Rough figures, taken from calculations and perturbed at random.

For reference, the approximate HSE binding energy (isolated defects minus complex) for Cl_O^• + Ga_Zr′ → (Cl_O–Ga_Zr)^× for a Ga-for-Zr substitution next to a Cl-for-O substitution (GaZr–ClO) in monoclinic ZrO2 (P2_1/c) is 1.74 eV.
The approximate HSE functional places the binding energy (isolated defects minus complex) for p-type limit, EF = Ev for a Ta-for-Mo substitution next to a N-for-S substitution (TaMo–NS) in 2H-MoS2 (P6_3/mmc) at about 0.4 eV.
The approximate HSE value of the binding energy (isolated defects minus complex) for p-type limit, EF = Ev for a P-for-Se substitution next to a N-for-Se substitution (PSe–NSe) in 2H-WSe2 is about 0.2 eV.
In the case of Hf on In's site next to interstitial O in InGaZnO4 (P2/m, an ordered alloy), the binding energy (isolated defects minus complex) for Hf_In^• + O_i′′ → (Hf_In–O_i)′ from approximate PBE0 is about 0.75 eV.
Using approximate HSE, we find that the binding energy (isolated defects minus complex) for n-type limit, EF = Ec for a vacant Hf site next to a Zr-for-Hf substitution (VHf–ZrHf) in monoclinic HfO2 (remark: Zr_Hf–v_Hf(-4) may not be converged; v_Hf(-4) may not be converged) is -0.2 eV.
We consider Al on Si's site next to Hf on Si's site in alpha-quartz SiO2 (P3221), for which the approximate PBE0 binding energy (isolated defects minus complex) for Al_Si^× + Hf_Si^× → (Al_Si–Hf_Si)^× is about 0.33 eV.
Density functional theory with approximate HSE puts the binding energy (isolated defects minus complex) for p-type limit, EF = Ev for In at a substitutional site next to In at a substitutional site (InGe–InGe) in Ge at 0.15 eV.
Within approximate HSE, the binding energy (isolated defects minus complex) for Mg_Cu^× + Zn_Cu^× → (Mg_Cu–Zn_Cu)^× for Mg on Cu's site next to Zn on Cu's site in Cu2O (Pn-3m) (remark: the host may rearrange around Mg_Cu–Zn_Cu(0)) comes to 0.94 eV.
Result for a vacant O site next to a S-for-O substitution (VO–SO) in monoclinic HfO2 (P2_1/c) (remark: a level of S_O–v_O may be missing), approximate HSE level, binding energy (isolated defects minus complex) for S_O′ + Va_O′ → (S_O–Va_O)′′: about 0.5 eV.
With the approximate HSE functional, the binding energy (isolated defects minus complex) for C_O′′ + N_O′ → (C_O–N_O)′′′ for a N-for-O substitution next to a C-for-O substitution (NO–CO) in HfO2 (Pca2_1) works out to -0.6 eV.
We report the approximate r²SCAN binding energy (isolated defects minus complex) for In_Cd^• + Na_Cd′ → (In_Cd–Na_Cd)^× for a Na-for-Cd substitution next to an In-for-Cd substitution (NaCd–InCd) in CdTe as about 0.61 eV.
The approximate PBE0 binding energy (isolated defects minus complex) for Ca_Al^•• + Ga_Al^× → (Ca_Al–Ga_Al)^•• for a Ga-for-Al substitution next to a Ca-for-Al substitution (GaAl–CaAl) in α-Al2O3 is about 0.16 eV.
The approximate HSE functional places the binding energy (isolated defects minus complex) for Fermi level at the host's own trapped hole's level for Al on Ga's site next to C on O's site in beta-Ga2O3 (C2/m) (remark: Al_Ga–C_O(+4) has rearranged away from the named sites; C_O(+5) may not be converged) at -0.59 eV.
The approximate HSE prediction for the binding energy (isolated defects minus complex) for p-type limit, EF = Ev of a Sn-for-In substitution next to a S-for-As substitution (SnIn–SAs) in CuAu-I ordered In0.5Ga0.5As (P-4m2, ordered alloy) is about -0.07 eV.
With exchange and correlation described by approximate HSE, the binding energy (isolated defects minus complex) for Ca_Al′ + Li_Al′′ → (Ca_Al–Li_Al)′′′ for a Li-for-Al substitution next to a Ca-for-Al substitution (LiAl–CaAl) in AlN is -1.0 eV.
